Surrogate-model predictions

| formula | method | remark | work of separation [J/m²] |
|---|---|---|---|
| Cu₂ZnSiS₄(110) covered by CoGa₃(001) | estimated r²SCAN+rVV10 | this method failed a lab check: work of separation | 1.05 |
| Ca₂Si(011) covered by Ti₅Si₃(101̄0) | estimated r²SCAN+rVV10 | this method failed a lab check: work of separation | 2.13 |
| Ti(0001) on TiSi(110) (FeB structure) | estimated r²SCAN+rVV10 | this method has passed no lab check, and failed one on pairs that react | 3.85 |
| bcc W(110) covered by ThRh₃(110) | estimated r²SCAN+rVV10 | - | 5.12 |
| YMg(100) covered by YPt₃(110) | estimated r²SCAN+rVV10 | - | 4.41 |
| AgMg(110) on LaAlO3(11−20) (rhombohedral perovskite structure) | estimated r²SCAN+rVV10 | this method failed a lab check: a work of adhesion's change between two substrates | 1.3 |
| Pd(111) on VSi-ended V3Si(001) (A15 structure) | estimated r²SCAN+rVV10 | this method has passed no lab check, and failed one on pairs that react | 4.95 |
| Na₂HgO₂(110) covered by CdSnP₂(110) | estimated r²SCAN+rVV10 | - | 0.48 |
| BaS₃(100) covered by Cu(110) | estimated r²SCAN+rVV10 | this method failed a lab check: work of separation | 1.97 |
| Ni₃Sn₄(100) covered by HfC(100) | estimated r²SCAN+rVV10 | - | 2.47 |
| In(101) covered by NdMg₂(111) | estimated r²SCAN+rVV10 | - | 1.86 |
| GdVO₄(100) covered by Sr(0001) | estimated r²SCAN+rVV10 | this method failed a lab check: work of separation | 1.83 |